Estimates, from a fitted model

For each compound: ML-estimated formation enthalpy [eV atom⁻¹]; ML-estimated thermal conductivity k [W/(m K)]; ML-estimated Debye temperature θ_D [K]
Cd2C3: 0.50 12 328
Ag3AsP6O19: -1.97 1.6 369
Cu0.92Co2.07S3.58O0.42: -0.54 5.4 361
AsIrSe: -0.64 11 351
HoBSe3: -1.15 1.6 229
Cd2Si: 0.02 7.4 273
ordered SbOI0.5Br0.5: -1.02 1.1 164
TaF2: -2.29 5.0 284
Cs2NaTbCl6: -2.50 0.73 190
KTl4CrSe6S2: -0.47 0.41 140
Ag3NaSe2: -0.42 0.36 170
GaPb2: -0.01 16 124